Estimated by a model fitted to DFT

ML-predicted r²SCAN+rVV10 gives P3121 IrGe4(10-10) on I4/mmm MoSi2(001) a work of separation of 2.38 J/m^2.